compound & space group & case & method & remark & result \\
\hline
trigonal ordered ZnSe₀.₅S₀.₅ & No. 156 & Se-site F, in the growth that favours it most & ML-r2SCAN with HSE06 band edges & further charges may be stable & formation energy ΔE_f with the Fermi level at the center of the bandgap 0.91 eV \\
monolayer α-In2Se3 (octahedral In down) on Ni(111) & - & - & ML-r2SCAN+rVV10 with HSE06 band edges & this method failed a lab check & n-type SBH -0.32 eV \\
tetragonal Zn₂GeSiP₄ & No. 82 & P vacancy & ML-r2SCAN with HSE06 band edges & further charges may be stable & (0/-) charge transition level above the VBM 1.12 eV \\
AgMg(110)/CaTiO₃(100) (orthorhombic perovskite structure) & - & - & ML-r2SCAN+rVV10 & this method failed a lab check & ideal work of separation (W_sep) 1.14 J/m^2 \\
orthorhombic Sc₃Sb₂As & No. 71 & - & ML-r2SCAN & - & K_0 76 GPa \\
monoclinic Sr-Ca-Ag compound SrCa₄Ag₂ & No. 11 & - & ML-r2SCAN & - & G 8.4 GPa \\
triclinic calcium zinc tin selenide (Ca₈Zn₇SnSe₁₆) & No. 2 & (021) face & ML-r2SCAN & - & E_surf 0.43 J/m^2 \\
rhombohedral scandium indium oxide (Sc₃In₅O₁₂) & No. 148 & - & ML-r2SCAN & - & predicted VBM–CBM gap 2.98 eV \\